Surrogate-model predictions

ML-HSE06 run on 2H-MoS2 in P63/mmc, N on S's site next to interstitial C finished: binding energy (positive if they attract) (Fermi level at the conduction band's bottom) = 1.42 eV
ML-HSE06 run on c-boron monoarsenide, complex of an interstitial chlorine atom and an interstitial nitrogen atom (remark: shallow levels aren't counted) finished: transition level above valence band (0/-1) = 1.72 eV
ML-predicted HSE06 run on C in Fd-3m, vacancy of C next to interstitial Li finished: binding energy (positive if they attract) (v_C(-1) + Li_i(0) → v_C–Li_i(-1)) = 6.8 eV
ML-predicted HSE06 run on monoclinic hafnium(IV) oxide in P2_1/c, #14, complex of titanium on the hafnium site and an interstitial copper atom (remark: shallow levels aren't counted) finished: transition level above valence band (-2/-3) = 5.66 eV